Machine-learning estimates, not calculations

Within ML-estimated r2SCAN+rVV10, orthorhombic Bi2O2S (110) deposited on hexagonal ZnS (10-10) is found to have a W_sep of 0.66 J m⁻².

Within ML-estimated r2SCAN+rVV10, monoclinic TaTe2 (20-1) deposited on orthorhombic Ag3Sn (001) is found to have a W_sep of 0.72 J m⁻².

R-3m LaCuO2(01-12) on I41/amd YPO4(110) was studied in ML-estimated r2SCAN+rVV10, where its W_sep equals 0.76 J m⁻².

Within ML-estimated r2SCAN+rVV10, cubic NbO (100) deposited on orthorhombic Ba2ZnAs2 (010) (remark: this method failed a lab check: work of separation) is found to have a W_sep of 1.13 J m⁻².

Within ML-estimated r2SCAN+rVV10, cubic LaRu2 (111) deposited on cubic LaPt2 (111) is found to have a W_sep of 3.44 J m⁻².

Within ML-estimated r2SCAN+rVV10, cubic RuGe (100) deposited on tetragonal BaHI (001) is found to have a W_sep of 0.8 J m⁻².

Within ML-estimated r2SCAN+rVV10, B2 NdZn (110) deposited on orthorhombic Sc2S3 (001) (remark: this method failed a lab check: work of separation) is found to have a W_sep of 1.62 J m⁻².

Within ML-estimated r2SCAN+rVV10, I41/amd Zr9S2(101) on Cmcm Zr3AlN(021) is found to have a W_sep of 3.45 J m⁻².